# Approximate values from a learned model

Within ML-r2SCANh, LuSr15O32 in P-4m2 is found to have an estimated energy gap of 2.38 eV.
Within ML-DFT (r2SCAN), Ru4Sc5Se in C2/m is found to have a formation energy per atom of -0.70 eV per atom.
Within ML-DFT (r2SCAN), Co2GdMgNi2 in Imm2 is found to have a formation energy per atom of -0.16 eV per atom.
Ni with Br in solid solution (650 K) was studied in ML-DFT (r2SCAN), where its free energy of grain boundary segregation equals -1.26 eV.
a-Ge44As8S48 was studied in an ML model of a learned potential, where its density equals 3.57 g cm⁻³.
Be5Rh6Ti in Cmmm was studied in ML-hybrid DFT (HSE06), where its estimated energy gap equals 0.00 eV.
CoO3Tc(10-17) surface in R3c (from the bulk band edges) was studied in ML-DFT (r2SCAN), where its IP equals 5.41 eV.
Within ML-DFT (r2SCAN), As in Mo at 900 K is found to have a free energy of grain boundary segregation of -1.18 eV.
Within ML-r2SCAN+rVV10, Cs7BeCd2Pb2Br17 in Pnc2 is found to have a hole effective mass m_h* of 1.36 m₀.
Ge3SiTi2 in Pmma was studied in ML-DFT-PBEsol, where its resistivity ρ at 300 K equals 22.1 μΩ-cm.
Within ML-hybrid DFT (HSE06), gadolinium metaborate(011) surface in Ibam (from the bulk band edges) is found to have an IP of 8.46 eV.
Cl2DyLaO2(001) surface in P4/nmm was studied in ML-r2SCAN+rVV10, where its surface energy equals 0.31 J/m2.
O24Sb15Y in Pm was studied in ML-hybrid DFT (HSE06), where its ion-clamped dielectric constant equals 4.58.
Within an ML model of a dielectric-dependent hybrid + spin-orbit coupling, PbHf0.5Ti0.5O3/SrSn0.25Ti0.75O3 on Ba0.5Sr0.5HfO3(001) (remark: this method failed a lab check) is found to have a CBO (SrSn0.25Ti0.75O3 relative to PbHf0.5Ti0.5O3) of -0.42 eV.
Within ML-DFT (r2SCAN), LaSc2Y2(110) surface in P4/mbm is found to have an electron work function of 2.98 eV.
Within ML-r2SCAN with HSE06 band edges, TaIr on diamond(111) (remark: this method failed a lab check) is found to have a Schottky barrier height for electrons of 4.23 eV.